Values estimated by a neural network for real and hypothetical materials (not simulated directly).

crystal & space group & method & remark & highest optical phonon frequency at Γ [cm^-1] \\
\hline
Be$_2$NiTe$_4$O$_{10}$Cl$_2$ & P2/m & ML-r²SCAN+U & without LO-TO splitting & 984 \\
LaBiFe$_2$O$_6$ & R3 & ML-r²SCAN+U & without LO-TO splitting & 654 \\
Sr$_2$HgMoO$_6$ & C2/m & ML-r²SCAN+U & without LO-TO splitting & 799 \\
Ca$_8$MgMn$_2$SbO$_{12}$ & P2$_1$/c & ML-DFT-r2SCAN & without LO-TO splitting & 586 \\
ordered Ba$_{0.875}$Sr$_{0.125}$TiO$_3$ & I4mm & ML-r²SCAN+U & without LO-TO splitting & 791 \\
ZnFeF$_5$ & C2/c & ML-r²SCAN+U & without LO-TO splitting & 618 \\
Zn2Ga & Pnma & ML-DFT-r2SCAN & without LO-TO splitting & 210 \\
InGaBr4 & P2/c & ML-r²SCAN+rVV10 & without LO-TO splitting & 280 \\
GdMnO4 & I41/amd & ML-DFT-HSE06 & without LO-TO splitting & 880 \\
Cr$_2$P$_8$H$_2$O$_{25}$ & P2$_1$/m & ML-r²SCAN+U & without LO-TO splitting & 2237 \\
TaVSn$_3$O$_3$F$_{16}$ & R3m & ML-DFT-r2SCAN & without LO-TO splitting & 1007 \\
ScCo2Ag3 & P4/mmm & ML-DFT-r2SCAN & without LO-TO splitting & 254 \\
ordered Sr$_{0.5}$Ca$_{0.5}$InSnIr & Pmm2 & ML-DFT-r2SCAN & without LO-TO splitting & 214 \\
Sc$_{17}$Ir$_6$WO$_{36}$ & P1 & ML-r²SCAN+U & without LO-TO splitting & 715 \\
NbNiGe$_2$O$_8$ & C2/c & ML-r²SCAN+U & without LO-TO splitting & 854 \\
AgIn4AlTe8 & P-42m & ML-r²SCAN+rVV10 & without LO-TO splitting & 308 \\